Approximate values from a learned model for materials that may not exist (not calculations).

W2B(101)/SrIn2O4(100) interface by ML-r2SCAN+rVV10 with HSE06 band edges (remark: this method failed a lab check) => electron barrier 0.07 eV